# Properties predicted by machine learning for materials that may not exist (not calculations)

## AgMgInSe₃ [Cm], (010)-oriented surface
ML-r2SCAN+rVV10 results
IP: 5.85 eV

## Sc₂RuAu [Fm3̄m]
ML-DFT (r2SCAN) results
formation energy from the elements: -0.70 eV/atom

## ZrU₂O₈ [C2/c], (110)-oriented surface
an ML model of the study of adsorption in HSE06 (starting from r2SCAN's structures) results
HSE06 adsorption energy of OH: 2.21 eV

## CoNiSi [Pnma], (101) surface
ML-DFT (r2SCAN) results
vacuum work function: 4.75 eV

## Li2InBS4 [I-4]
ML-hybrid DFT (HSE06) results
estimated bandgap energy: 3.83 eV

## Y₂Ru₂In [Immm], (101)-oriented surface
ML-DFT (r2SCAN) results
vacuum work function: 3.50 eV

## K₁₀In₇Bi₃O₂₀ [Cm]
ML-DFT (r2SCAN) results
shear modulus G: 40.1 GPa

## amorphous As₁₉Sb₁₇Se₆₄
ML-r2SCAN+rVV10 results
remark: a learned potential made the glass
ρ: 4.77 g/cm³

## amorphous AlCaBOxNy (Al:Ca:B = 73:16:11, O:N = 91:9)
ML-r2SCAN+rVV10 results
remark: a learned potential made the glass
tensile modulus: 121 GPa

## SrCaSe₂ [R3̄m], neutral vacant Sr site (Va_Sr), Sr-rich
ML-DFT (r2SCAN) results
E_form: 7.36 eV

## Zn₄In₂As₃Br₅ [Pmm2]
ML-r2SCAN, without spin-orbit coupling results
effective mass of electrons: 0.177 m_0

## NiGa₂Sb₃ [Cm]
ML-r2SCAN+rVV10 results
estimated bandgap energy: 0.00 eV